{"formula": "Be/diamond(110)", "xc": "ML-r2SCAN", "interfacial energy [J/m²]": 3.65}
{"formula": "(114) CaLa₂ZnN surface", "sg": "P4/mmm, #123", "xc": "ML-r2SCAN", "adsorption energy E_ads of F at the r2SCAN level [eV]": -3.19}
{"formula": "ZnSeTe (Te fraction 0.1875)/ZnCdSe (Zn fraction 0.8125) interface on Ge(001)", "xc": "ML-HSE06 with spin–orbit coupling", "remark": "this method failed a lab check", "barrier height for holes going from ZnSe₀.₈₁₂₅Te₀.₁₈₇₅ to Zn₀.₈₁₂₅Cd₀.₁₈₇₅Se [eV]": 0.31}
{"formula": "CaRu4Zn3", "sg": "P4/mmm", "xc": "ML-r2SCAN", "plasma frequency [eV]": 3.85}
{"formula": "monoclinic Nb₂O₅(100)/trigonal Si₃N₄(101̄0) junction", "xc": "ML-r2SCAN+rVV10", "remark": "this method failed a lab check", "interface separation energy [J/m²]": 2.33}
{"formula": "Er₃Si₅/Ga₂AsSb(001)", "xc": "ML-r2SCAN with HSE06 band edges", "remark": "this method failed a lab check; 4f levels left out", "Schottky barrier height for electrons [eV]": -0.13}
{"formula": "Ta₃Ti₂Se₅", "sg": "P3₂21, #154", "xc": "ML-r2SCAN", "formation energy per atom [eV per atom]": -0.95}
{"formula": "Sc₃RuC₄/AlGaN₂(0001̄)", "xc": "ML-r2SCAN", "interfacial energy [J/m²]": 0.05}
{"formula": "AgInSnSe₄", "sg": "I4̄, #82", "xc": "ML-r2SCAN and r2SCAN+rVV10", "static k value": 10.6}
{"formula": "EuGaAl", "sg": "P4/nmm", "case": "Eu and Ga on each other's sites, charge: 0", "xc": "ML-r2SCAN+rVV10", "E_f (close antisite pair) [eV]": 3.41}
{"formula": "Lu₅AlTeS₁₂", "sg": "C2, #5", "xc": "ML-HSE06", "predicted band gap [eV]": 1.79}
{"formula": "NaZn2InO4", "sg": "R-3m", "case": "temperature: 300", "xc": "ML-r2SCAN", "κ_L (avg., isotopically pure, 300 K, r2SCAN-BTE) [W/m·K]": 12.7}
{"formula": "Hg₀.₁₈₇₅Zn₀.₈₁₂₅S₀.₁₂₅Te₀.₈₇₅/GaAs interface on GaAs(110)", "xc": "ML-HSE06 with spin–orbit coupling", "remark": "this method failed a lab check", "barrier height for electrons going from Hg₀.₁₈₇₅Zn₀.₈₁₂₅S₀.₁₂₅Te₀.₈₇₅ to GaAs [eV]": -0.17}
{"formula": "MgSr₅As", "sg": "P4/mmm, #123", "xc": "ML-r2SCAN", "predicted band gap [eV]": 0.00}
{"formula": "monoclinic La₂Si₂O₇(001)/orthorhombic P(010) heterojunction", "xc": "ML-r2SCAN+rVV10 with HSE06 band edges", "barrier height for holes going from La₂Si₂O₇ to P [eV]": -3.29}
{"formula": "AlAsP (P fraction 0.125)/SiGe (Ge fraction 0.75) interface on Ge(001)", "xc": "ML-HSE06 with spin–orbit coupling", "remark": "this method failed a lab check", "barrier height for holes going from AlAs₀.₈₇₅P₀.₁₂₅ to Si₀.₂₅Ge₀.₇₅ [eV]": -1.07}